Neural-network predictions for known or invented materials (not simulated directly).

Crystal, Space group, System, Method, Remark, Result
Al6SeS12, P-1, (112) surface, ML-DFT-r2SCAN, -, E_surf 0.19 J/m2
In0.4375Al0.25Ga0.3125As0.5P0.5/In0.5625Al0.375Ga0.0625As on InP(110), -, -, ML-HSE06 with spin–orbit coupling, this method failed a lab check, CBO (In0.5625Al0.375Ga0.0625As relative to In0.4375Al0.25Ga0.3125As0.5P0.5) 0.01 eV
P42/mnm IrO2(110) on Fm-3m K2PdCl6(100), -, -, ML-r2SCAN+rVV10 with HSE06 band edges, this method failed a lab check, E_c − E_F at the interface 0.35 eV
Zr3Cu4Ge4, "Immm, no. 71", -, ML-DFT-r2SCAN, -, bulk modulus B 142 GPa